{"formula": "a-Ge₀.₁₃Se₀.₈₇", "xc": "an ML model of a learned potential", "mass density ρm [g/cm^3]": 4.01}
{"formula": "Nb(110)/pseudobrookite-type Ta₃N₅(011)", "xc": "ML-r²SCAN+rVV10 with HSE06 band edges", "Schottky barrier to the conduction band [eV]": 0.17}
{"formula": "uranium molybdenum oxide UMo₉O₃₀", "sg": "Pmma, #51", "xc": "ML-DFT-HSE06", "estimated bandgap [eV]": 2.13}
{"formula": "TaRhIn", "sg": "Imm2", "xc": "ML-DFT-r2SCAN", "plasma frequency [eV]": 3.91}
{"formula": "junction between InGaAs (In fraction 0.25) and Ge, pseudomorphic on InP(001)", "xc": "ML-HSE06+SOC", "remark": "this method failed a lab check", "valence-band edge of In₀.₂₅Ga₀.₇₅As above that of Ge [eV]": -0.55}
{"formula": "SrGe2P2", "sg": "P42mc", "case": "C on P's site", "xc": "ML-DFT-HSE06", "remark": "further charges may be stable", "E(−/0) - E_VBM [eV]": 0.13}
{"formula": "PdGa₅–α-Ga₂O₃(0001) interface", "xc": "ML-r²SCAN with HSE06 band edges", "remark": "this method failed a lab check", "Schottky barrier to the conduction band [eV]": 1.00}
{"formula": "W-Mo-Zn compound W₃MoZn₂", "sg": "P3̄m1, #164", "xc": "ML-DFT-r2SCAN", "compression modulus [GPa]": 235}
{"formula": "Cd(101̄0)/ML SnSe₂ junction", "xc": "ML-r²SCAN+rVV10", "energy per unit area to separate the interface into unrelaxed slabs [J m⁻²]": 0.66}
{"formula": "amorphous AlSmO3 on monolayer WSe2", "xc": "ML-r²SCAN with hybrid band edges", "remark": "a learned potential made the glass; this method failed a lab check; 4f levels left out", "CBO (AlSmO₃ minus WSe₂) [eV]": 2.31}
{"formula": "TaPd₂–3C-SiC(110) interface", "xc": "ML-r²SCAN with HSE06 band edges", "remark": "this method failed a lab check", "Schottky barrier to the conduction band [eV]": 0.63}
{"formula": "Hf2Pd on c-BN(001)", "xc": "ML-r²SCAN with HSE06 band edges", "remark": "this method failed a lab check", "Schottky barrier to the conduction band [eV]": 3.00}